These calculated values have been blurred a little, so none is exact

monoclinic HfO2 [P2_1/c], C_{O}–Lu_{Hf} | approximate HSE06 | association energy for C_{O}^2- + Lu_{Hf}^- -> (C_{O}–Lu_{Hf})^3- (isolated defects minus complex): -0.56 eV
w-AlN, Sc_{Al}–H_{i} | approximate HSE06 | association energy for Sc_{Al}^0 + H_{i}^- -> (Sc_{Al}–H_{i})^- (isolated defects minus complex): 0.39 eV